Estimates, from a fitted model

ML-estimated shear modulus [GPa]
Ca2.98Mg0.02Fe1.96Al0.04Si3O12 is 90
BeGa2O4 is 110
Pnma Al0.98Bi0.02HO2 is 110
Sr6PdO8 (Fm-3m, no. 225) is 57
AlGa2Co is 68
W0.94Mo0.06C1.007 is 300
SrY2Ga2O7 is 68
BaCo4.5Ru1.5O11 is 58
MoCoGe is 90
Cm Zn5B3ClO9 is 34
CaRu2 is 47
Ni0.6Pt0.4 is 80
Dy2O is 51
HNi3ClO3 is 38
Cd3Si2 is 29
Nb7Ga is 56
Si2N is 77
Fe2.49Co1.51 (Im-3m, no. 229) is 80
Ti2AlC0.9N0.1 is 120
Al0.16Mn0.64Co6.32W0.88 is 100
Re9Sn6N20 is 110
EuCo0.9Ni1.1As2 is 37
Ca2TiSe6Ge is 20
B7C2H9Sn2 is 13
B6Al5 is 90
AlInTe2 is 16
Sn0.49Ge0.51Se (Pnma, no. 62) is 18
Nb12NiMo2 is 53
Ti3Al0.95Ge0.15C1.8 is 120
C14H18Co0.95Ba0.05N2O5 is 7.0
BrCl3 is 4.4
Pm-3m Fe4C is 62